Estimated by a model fitted to DFT

compound; symmetry; case; method; result
cubic diamond (C); -; nearest-neighbor Sc_C–Hᵢ pair; estimated DFT-HSE06; binding energy of the complex for neutral defects (positive if bound) 3.27 eV
beta-Ga2O3; C2/m; Hf on Ga's site next to Si on Ga's site; surrogate DFT-HSE06; binding energy of the complex for (Hf_Ga-Si_Ga)•• from Hf_Ga• + Si_Ga• (positive if bound) -0.28 eV
antiferrodistortive SrTiO₃; -; nearest-neighbor Cd_Sr–Fᵢ pair; surrogate DFT-HSE06; binding energy of the complex for neutral defects (positive if bound) 0.13 eV
alpha-quartz GeO₂; -; nearest-neighbor P_O–W_Ge pair; estimated DFT-HSE06; binding energy of the complex for (P_O-W_Ge)′ from P_O′ + W_Ge× (positive if bound) 0.98 eV